Estimated by a model fitted to DFT

compound & case & functional & remark & E(+2/+1) − E_VBM [eV] \\
\hline
c-BN & complex of a chlorine atom at an interstitial site and a Fe_i interstitial & ML-estimated HSE06 & shallow levels aren't counted & 2.32 \\